A machine-learned model estimated all of the following values to approximate the stated functional; they are not calculations or measurements. Some random noise has been added.

When substitutional Si on the In site immediately neighbouring a single N atom replacing O in bixbyite In2O3 is treated with surrogate HSE06, the pair binding energy (energy of the isolated neutral defects minus that of the neutral pair) is 2.0 eV.
For the segregation energy (minimum dopant energy over interface sites minus its energy within the semiconductor) for Sc at an interstitial site at the interface that Ge(001) forms with SrSi (relaxed from COD 1538529) (remark: an idealized interface), the surrogate r2SCAN value is -1.4 eV.
The value we adopt for the surrogate r2SCAN interfacial dopant segregation energy of one Pd atom in an interstitial position placed at the Pt (fcc)-on-Si(111) interface (remark: an idealized interface) is -2.6 eV.
The bulk-to-interface transfer energy (dopant energy at the best interface site minus that in the semiconductor) that surrogate r2SCAN assigns to an interface between Hf2Cu (relaxed from COD 1524980) and Si(001) containing substitutional Ga (remark: an idealized interface) is -1.7 eV.
The value we adopt for the surrogate HSE06 binding energy (cost of moving the two defects far apart, all species neutral) of bixbyite Y2O3 with Na substituting for Y sitting right next to the O monovacancy is 7.37 eV.
